Machine-learning estimates, not calculations

- diamond (C), Fe–H defect pair (Feᵢ–Hᵢ): estimated HSE complex binding energy (positive if bound) for p-type limit, E_F = E_v -0.09 eV
- argutite (GeO₂), B–Ti defect pair (BGe–TiGe): estimated HSE complex binding energy (positive if bound) for B(Ge)⁺ + Ti(Ge)⁰ -> (B(Ge)–Ti(Ge))⁺ 0.27 eV
- h-BN, Mg–Zr defect pair (MgB–ZrB): estimated HSE complex binding energy (positive if bound) for Mg(B)⁰ + Zr(B)⁺ -> (Mg(B)–Zr(B))⁺ 1.12 eV
- cubic InP (#216), Hf–Ni defect pair (Hf(In)–Niᵢ): estimated HSE complex binding energy (positive if bound) for neutral defects 0.09 eV
- ordered Hf₀.₅Zr₀.₅O₂ (#7), In–N defect pair (InHf–NO), ordered alloy structure: ML-predicted HSE complex binding energy (positive if bound) for In(Hf)⁻ + N(O)²⁺ -> (In(Hf)–N(O))⁺ 0.77 eV
- β-Ga2O3 (C2/m), Be on Ga's site next to interstitial Cu: estimated HSE complex binding energy (positive if bound) for neutral defects 4.09 eV
- zinc-blende GaSb (F-43m), Ba on Ga's site next to interstitial F: ML-predicted HSE complex binding energy (positive if bound) for neutral defects 0.79 eV
- hexagonal GaN, Cr–Li defect pair (Crᵢ–Liᵢ): ML-estimated HSE complex binding energy (positive if bound) for neutral defects 0.43 eV
- HfSiO₄ (#141), Mg–Mg defect pair (MgHf–MgHf): surrogate HSE complex binding energy (positive if bound) for neutral defects 1.12 eV
- cubic Y2O3 (Ia-3), Fe on Y's site next to K on Y's site: ML-predicted HSE complex binding energy (positive if bound) for neutral defects 1.12 eV
- 2H-WS₂, Se–Si defect pair (SeS–SiS): ML-estimated HSE complex binding energy (positive if bound) for neutral defects 0.09 eV
- InGaZnO₄ (#10), Ba–La defect pair (BaZn–LaGa), ordered alloy structure: surrogate HSE complex binding energy (positive if bound) for Ba(Zn)⁺ + La(Ga)⁺ -> (Ba(Zn)–La(Ga))²⁺ 0.14 eV
- diamond cubic Si, Bi–Pd defect pair (BiSi–PdSi): ML-estimated HSE complex binding energy (positive if bound) for Bi(Si)⁺ + Pd(Si)⁰ -> (Bi(Si)–Pd(Si))⁺ 0.22 eV
- Cu₂O (#224), Ba–Na defect pair (BaCu–NaCu): ML-estimated HSE complex binding energy (positive if bound) for Ba(Cu)⁺ + Na(Cu)⁰ -> (Ba(Cu)–Na(Cu))⁺ 0.16 eV
- 4H-SiC (#186), F–C defect pair (F(C)–Cᵢ): ML-HSE complex binding energy (positive if bound) for F(C)⁺ + Cᵢ⁻ -> (F(C)–Cᵢ)⁰ 4.67 eV
- monoclinic ZrO2 (P21/c), Ca on Zr's site next to interstitial Na: estimated HSE complex binding energy (positive if bound) for Ca(Zr)⁰ + Naᵢ⁺ -> (Ca(Zr)–Naᵢ)⁺ 0.33 eV
- α-SnO, In–In defect pair (InSn–InSn): estimated HSE complex binding energy (positive if bound) for n-type limit, E_F = E_c -0.23 eV
- HfO2 (Pca21), interstitial H next to interstitial Ni: ML-predicted HSE complex binding energy (positive if bound) for Hᵢ⁺ + Niᵢ⁺ -> (Hᵢ–Niᵢ)²⁺ -0.09 eV
- 2H-MoS₂, Lu–Na defect pair (LuMo–NaMo): estimated HSE complex binding energy (positive if bound) for Lu(Mo)⁻ + Na(Mo)⁻ + h⁺ -> (Lu(Mo)–Na(Mo))⁻ 0.69 eV
- sinoite (Si₂N₂O), F–Sn defect pair (FN–SnSi): surrogate HSE complex binding energy (positive if bound) for F(N)²⁻ + Sn(Si)²⁻ -> (F(N)–Sn(Si))⁴⁻ -0.38 eV
- bixbyite In₂O₃ (#206), Hf–Ta defect pair (HfIn–TaIn): estimated HSE complex binding energy (positive if bound) for E_F = E_v + E_g/2 -0.58 eV
- alpha-quartz SiO₂ (#154), Ag–Re defect pair (AgSi–ReSi): ML-estimated HSE complex binding energy (positive if bound) for Ag(Si)⁻ + Re(Si)⁺ -> (Ag(Si)–Re(Si))⁰ 2.93 eV
- CuAu-I ordered In₀.₅Ga₀.₅As, Ge–Sn defect pair (GeGa–SnGa), ordered alloy structure: estimated HSE complex binding energy (positive if bound) for Ge(Ga)⁺ + Sn(Ga)⁺ -> (Ge(Ga)–Sn(Ga))²⁺ -0.28 eV
- beta-Si3N4 (P63/m), P on N's site next to Si on N's site: ML-predicted HSE complex binding energy (positive if bound) for P(N)⁰ + Si(N)⁻ -> (P(N)–Si(N))⁻ 0.36 eV
- ZB GaAs, F–F defect pair (FAs–FAs): estimated HSE complex binding energy (positive if bound) for F(As)⁰ + F(As)²⁺ -> (F(As)–F(As))²⁺ 1.17 eV
- rutile SnO₂, F–Sc defect pair (FO–ScSn): surrogate HSE complex binding energy (positive if bound) for F(O)⁺ + Sc(Sn)⁻ -> (F(O)–Sc(Sn))⁰ 0.84 eV
- α-Al₂O₃ (#167), Nb–K defect pair (Nb(Al)–Kᵢ): ML-HSE complex binding energy (positive if bound) for Nb(Al)⁺ + Kᵢ⁺ -> (Nb(Al)–Kᵢ)²⁺ -0.21 eV
- diamond-cubic Ge (Fd-3m), Zn on Ge's site next to interstitial C: estimated HSE complex binding energy (positive if bound) for n-type limit, E_F = E_c 0.42 eV
- OZn, B dopant on a Zn site next to a Cl dopant on an O site: estimated HSE complex binding energy (positive if bound) for E_F = E_v + E_g/2 -0.3 eV
- zinc-blende AlAs (F-43m), P on As's site next to interstitial Li: ML-estimated HSE complex binding energy (positive if bound) for neutral defects -0.02 eV
- rutile TiO₂ (#136), Mg–C defect pair (Mg(Ti)–Cᵢ): ML-predicted HSE complex binding energy (positive if bound) for Mg(Ti)²⁻ + Cᵢ²⁺ -> (Mg(Ti)–Cᵢ)⁰ 0.61 eV
- ZrSiO₄ (#141), N–Sn defect pair (NO–SnZr): ML-HSE complex binding energy (positive if bound) for neutral defects 0.27 eV